| Formula | Method | Remark | E_form [eV per atom] |
|---|---|---|---|
| amorphous S7Sb30Se63 | ML-r²SCAN+rVV10 | a learned potential made the glass | -0.11 |
| amorphous Hf57Al23Zr13La7 oxynitride with 36% N | ML-r²SCAN+rVV10 | a learned potential made the glass | -2.86 |
| amorphous Mo11Ni39Ti50 | ML-r²SCAN | a learned potential made the glass | -0.17 |
| amorphous Zr66O23Bi11 at 2.226 g/cm³ | ML-r²SCAN+rVV10 | a learned potential made the glass | -1.29 |
| amorphous Co32Si4Ta60Y4 | ML-r²SCAN | a learned potential made the glass | 0.02 |
| amorphous Si0.76Al0.24OxNy (N/(N+O) = 0.85) | ML-r²SCAN+rVV10 | a learned potential made the glass | -1.39 |
| amorphous Al0.39Hf0.31La0.22Ta0.08O1.735 | ML-r²SCAN+rVV10 | a learned potential made the glass | -3.51 |
| amorphous N41O8Si51 (2.454 g/cc) | ML-r²SCAN+rVV10 | a learned potential made the glass | -0.99 |